# Output of a DFT surrogate for materials that may not exist (not calculations)

Q: What does ML-DFT-r2SCAN give for Ta₃GaAg₃KO₁₂ (R-3)?
A: The formation energy per atom is -2.05 eV atom⁻¹.

Task: estimate the ML-r2SCAN with HSE06 band edges result for the N_{O} defect in α-BaHfP₂O₈ (remark: further charges may be stable).
Answer: donor level (+1/0) above E_v 1.35 eV

Q: What does ML-DFT-r2SCAN give for AlAuSc (P6₃/mmc)?
A: The predicted bandgap is 0.00 eV.

Q: What does ML-DFT-r2SCAN give for V₂Li₅N₅ (C2/m)?
A: The hole eff. mass is 1.34 m_e.

Q: What does ML-DFT-r2SCAN give for Si₀.₇₆Ta₀.₁₆Ti₀.₀₈O₂.₀₈ glass (remark: a learned potential made the glass)?
A: The predicted E_gap (incl. tail states) is 3.92 eV.

Task: estimate the ML-DFT-r2SCAN result for a dilute solid solution of titanium in Zr (P6₃/mmc).
Answer: enthalpy of solution from the pure element 0.26 eV

Q: What does ML-r2SCAN+rVV10 with HSE06 band edges give for monolayer MoSi2N4 on Co(10-10) (remark: this method failed a lab check)?
A: The Schottky barrier height for electrons is 0.05 eV.

Task: estimate the ML model of the study of a defect (r2SCAN, against HSE06's band edges) result for W on Ta's site in LaTaO4 (P21/c) (remark: further charges may be stable).
Answer: defect formation energy E_f (E_F at midgap, most favorable chemical potentials) -0.54 eV

Task: estimate the ML-DFT-r2SCAN result for Ti₂Zr₂Hf₃N₈ (C2/m).
Answer: formation energy per atom -1.87 eV atom⁻¹

Task: estimate the ML-r2SCAN+rVV10 result for silicon-carbon-nitrogen-hydrogen glass (15 at.% Si, 74 at.% C, 5 at.% N and 6 at.% H, mass density 2.289 g cm⁻³) (remark: a learned potential made the glass).
Answer: formation energy 0.40 eV atom⁻¹

Task: estimate the ML-DFT-r2SCAN result for amorphous Ge28As24Bi11Se37 (remark: a learned potential made the glass).
Answer: static dielectric constant ε_0 18.0

Task: estimate the ML-r2SCAN with HSE06 band edges result for Mg on Cu's site in CuSi2P3 (Cc) (remark: further charges may be stable).
Answer: donor level (+1/0) above E_v 0.94 eV